Surrogate-model predictions

* HoRh(110) [Pm-3m] on top of Mo3Ga(110) [Pm-3n]: estimated r2SCAN+rVV10 work of separation per unit area 3.9 J m-2
* Os(10-11) [P6_3/mmc] on top of MoS2(0001) [R3m]: estimated r2SCAN+rVV10 (remark: this method failed a lab check: work of separation) work of separation per unit area 1.4 J m-2